compound	symmetry	case	theory	remark	result
ML GaTe/Os(0001) interface	-	-	ML-r2SCAN+rVV10 with HSE06 band edges	this method failed a lab check	electron injection barrier 0.74 eV
Al8P6Te3	P3m1, trigonal	-	ML-r2SCAN	-	clamped-ion permittivity ε_∞ computed with the r2SCAN functional 7.70
MgC2N4	P-3m1, trigonal	-	ML-r2SCAN	-	ΔH_f -0.21 eV/atom
Al2Si3Mo8	P-1, triclinic	-	ML-r2SCAN	-	α_V/3 at room temperature 6.4 10⁻⁶/K
amorphous Sn46W38Si16 oxide	-	-	ML-r2SCAN	a learned potential made the glass	total dielectric constant (electronic + ionic) 10.3
ML WSi2N4/TiS2 interface	-	-	ML-r2SCAN+rVV10 with HSE06 band edges	this method failed a lab check	electron injection barrier 2.38 eV
film of a-SiO1.71N0.19 on InGaAs2	-	-	ML-r2SCAN with hybrid band edges	a learned potential made the glass; this method failed a lab check	conduction band offset (barrier for electrons) 4.50 eV
Ru2MgO6	P4_2/mnm, tetragonal	(101) slab	ML-r2SCAN	-	surface energy 1.32 J m⁻²